Estimates, from a fitted model

For each compound: ML-estimated bulk modulus [gigapascals]; ML-estimated melting point T_m [K]; ML-estimated θ_D [K]; ML-estimated formation energy [eV/atom]; ML-estimated tensile modulus [GPa]
Mo0.96Au0.04 264 2480 409 0.05 283
CeSb5Co 78 1267 254 -0.48 111
ZrTi2Al2Ni10 181 1571 432 -0.49 215
ZrSn0.05Si0.95Te 43.3 1725 289 -0.91 102
B3Sb2 97 1445 452 0.10 177
NdH3O2 64 1008 382 -1.80 80
SnH 21.6 410 209 0.15 36.8
Ni13Fe2Ti2Sr 159 1477 404 -0.24 187
Zn2H5C16 18.1 790 307 0.19 22.0
Ba3P4Zn3 50 1606 290 -0.95 74
LiCuO2 70 1146 459 -1.30 112
Sr7Si2BHO13 83 1825 410 -3.16 105
Ru71O29 256 1601 357 -0.31 220
YbDy6AgO11 150 2279 374 -3.59 173
tetragonal Al2SrEr2O7 [I4/mmm, no. 139] 183 2095 582 -3.66 269
Pt3Zn2O8 161 1498 340 -0.96 146